About these data: all values are estimated by a machine-learned model of the named method and are neither calculated nor measured. Some random noise has been added.

For an extra O atom between lattice sites at the SiGe3(001) face beneath a layer of amorphous ZrO1.71N0.19 (remark: an idealized interface; a learned potential made the glass), the bulk-to-interface segregation energy at the ML-predicted r2SCAN level of theory is -0.98 eV.
In this work, the segregation energy (best interface site versus semiconductor bulk, negative values favour pile-up) for the Mo3Ge (A15)/Si(111) heterointerface hosting a single P atom replacing Si (remark: an idealized interface) at the ML-predicted r2SCAN level is about -1.1 eV.
If you need the segregation energy (minimum dopant energy over interface sites minus its energy within the semiconductor) for an interface between Yb and Si(001) containing the O_i defect (remark: an idealized interface), ML-predicted r2SCAN gives about -1.7 eV.
The short answer is that the ML-predicted r2SCAN interfacial segregation energy (energy at the preferred interface site, taking the semiconductor interior as zero) for an interstitial Ta atom at the interface of SiGe(001) with an overlayer of Ga (remark: an idealized interface) is about -1.7 eV.
At the ML-predicted r2SCAN level, the minimum segregation energy (interface minus semiconductor interior, at the most favourable site) for an interstitial Pd atom sitting between the HfN film and the Si(110) surface (remark: an idealized interface) is -0.6 eV.
Applied to the Nb_i defect in the interfacial region of Mo (bcc)/Ge(001) (remark: an idealized interface), ML-predicted r2SCAN gives the solute segregation energy (energy with the dopant at its preferred interface site less that with it in the semiconductor) as about -2.6 eV.
Applied to Pt at an interstitial site at an interface site in the Zn (hcp)/Si(111) stack (remark: an idealized interface), ML-predicted r2SCAN gives the dopant segregation energy as about -1.9 eV.
Note that the ML-predicted r2SCAN bulk-to-interface segregation energy for a substitutional B atom where amorphous TiO2 meets Si(001) (remark: an idealized interface; a learned potential made the glass) is -0.40 eV.
Evaluating the dopant segregation energy (best interface site relative to the semiconductor interior, negative if the interface is preferred) for N at a site normally held by Si at the interface that Si(111) forms with Ga (α-gallium) (remark: an idealized interface) with ML-predicted r2SCAN gives -1.0 eV.
The ML-predicted r2SCAN data give the best-site segregation energy (interface minus semiconductor interior) for an extra Pt atom between lattice sites placed at the PtSi (MnP type)-on-Ge(111) interface (remark: an idealized interface) as -2.0 eV.
In the case of TiGe2 on SiGe(001) with interstitial Pd at the interface (remark: an idealized interface), the segregation energy (best interface site versus semiconductor bulk, negative values favour pile-up) from ML-predicted r2SCAN is -1.46 eV.
With the ML-predicted r2SCAN functional, the dopant segregation energy (positive if the dopant prefers the semiconductor interior to every interface site) for the V3Si (A15)/Si(110) interface with a single W interstitial (remark: an idealized interface) works out to -2.75 eV.
Our ML-predicted r2SCAN estimate of the interface segregation energy (lowest-energy interface site minus semiconductor bulk site) for the C interstitial at the interface of TiPt3 (relaxed from COD 1539263) on Si(111) (remark: an idealized interface) is -3.70 eV.
If ML-predicted r2SCAN is used for an extra Sc atom between lattice sites at the plane of contact between Y and Si(001) (remark: an idealized interface), the resulting interface segregation energy (lowest-energy interface site minus semiconductor bulk site) is about -2.0 eV.
Entry for Ta at an interstitial site at the buried interface of La (fcc)-covered SiGe(110) (remark: an idealized interface): ML-predicted r2SCAN segregation energy per dopant atom = -2.6 eV.
The ML-predicted r2SCAN value of the interfacial segregation energy for substitutional Al at the junction of amorphous Sc0.9Si0.1O1.55 and Ge(001) (remark: an idealized interface; a learned potential made the glass) is -1.73 eV.
ML-predicted r2SCAN puts the segregation energy (dopant energy at the best interface site minus that inside the semiconductor) for one H atom in an interstitial position at the interface of Si(110) with an overlayer of TaGe2 (CrSi2 type) (remark: an idealized interface) at about -1.6 eV.
